Compound & Symmetry & System & Functional & Result \\
\hline
Ni4Pd13Sn3 & P4/mmm & (101) surface & ML-RPBE & ΔE_H (RPBE) -0.40 eV \\
(100) Zr$_{4}$C$_{3}$N surface & Pm$\bar{3}$m & - & an ML model of the study of adsorption in HSE06+D4 (starting from r²SCAN+rVV10's structures) & HSE06-D4 E$_{ad}$ of O -0.18 eV \\
(121) YAu$_{3}$Ga$_{3}$ surface & Pmmn & - & ML-RPBE & ΔE_H (RPBE) -0.02 eV \\
(001) La$_{4}$Pt$_{2}$ThTe$_{8}$ surface & P2 & - & ML-r2SCAN meta-GGA & energy of adsorption of OOH (r²SCAN meta-GGA) 2.83 eV \\
(0001) YLa$_{2}$C surface & P$\bar{3}$m1 & - & ML-r2SCAN meta-GGA & r²SCAN adsorption energy of H -1.04 eV \\
(111) Mn$_{3}$Ni$_{8}$MoW$_{4}$ surface & Fmmm & - & an ML model of the study of adsorption in HSE06+D4 (starting from r²SCAN's structures) & adsorption energy E$_{ads}$ of OH calculated using HSE06 with the D4 dispersion correction -1.44 eV \\
(11$\bar{1}$) ErCrB$_{2}$ surface & Cm & - & ML-r2SCAN meta-GGA & r²SCAN adsorption energy of H -1.19 eV \\
HfTiH2 & R-3m & (10-14) surface & ML-RPBE & ΔE_H (RPBE) -0.76 eV \\
(102) IrAuB$_{2}$ surface & Pmc2$_{1}$ & - & ML-r2SCAN meta-GGA & r²SCAN adsorption energy of F -1.38 eV \\
ZnV2Se4 & Fd-3m & (100) surface & ML-r2SCAN meta-GGA & r²SCAN adsorption energy of Cl -0.77 eV \\
LaYSn & I4/mmm & (110) surface & an ML model of the study of adsorption in HSE06 (starting from r²SCAN's structures) & ΔE_F* (HSE06) -3.04 eV \\
(11$\bar{2}$0) CrNi$_{8}$Si$_{2}$ surface & R3m & - & ML-RPBE & ΔE_O (RPBE) -0.56 eV \\
MnInSb4Se8 & F-43m & (110) surface & ML-RPBE & RPBE adsorption energy of OH 0.30 eV \\
(11$\bar{1}$) Sn$_{3}$TeSe$_{3}$ surface & P2$_{1}$/m & - & ML-r2SCAN meta-GGA & r²SCAN adsorption energy of H 0.42 eV \\
(010) Ni$_{14}$SO$_{3}$ surface & Pbam & - & ML-r2SCAN meta-GGA & r²SCAN adsorption energy of S -1.76 eV \\
VCr2Pd9 & P4/mmm & (001) surface & ML-RPBE & ΔE_O (RPBE) 0.39 eV \\